Estimates, from a fitted model

For each compound: ML-estimated fundamental gap [electron volts]; ML-estimated melting point T_m [K]
Nd0.06La0.94AuO3: 2.4 1751
As4 P2 V1: 0.14 1020
Sb2PbO5.7S0.3: 3.5 1124
Al1 I9 P2: 2.3 398
Si0.9Sn0.1S: 1.7 1035
CsHf0.4W1.6O6: 3.5 1395
Cs1 Se2 Tl3: 1.1 815
SnHC2SN3: 3.4 509